Estimates, from a fitted model

For each compound: ML-estimated room-temperature thermal conductivity [W/(m K)]; ML-estimated hardness [GPa]; ML-estimated bulk modulus B [gigapascals]
Fe₂Zn₂₀Eu is 17.7 4.12 90
Ba₁.₅₂Bi₀.₀₀₁F₁.₄₈ (Fm-3m, No. 225) is 25.8 1.52 44
BeGeAsP is 26.0 10.2 90
B₄MoN₂ is 39.6 25.7 260
In₀.₃Ga₀.₇₃As₀.₇P₀.₂₇ is 6.0 5.9 73
WYSr₂Te₆ is 0.64 1.87 39
TiCuP₂O₆ is 3.30 7.3 63
AlSrBa₃F₁₁ is 1.70 2.16 62
FeNaSb is 4.21 2.49 43
SrNiSO (Cmcm) is 2.99 3.66 62
Rh2V9S6 is 3.85 5.6 130
CeOPSe2 is 1.23 3.17 50
NiTiP is 8.3 9.0 180
Tl₂Rb₃I₅ is 0.415 0.276 11
NaCr5S8 is 2.37 4.68 74
Cu₃NbS₃.₉₃Se₀.₀₇ is 3.82 3.30 43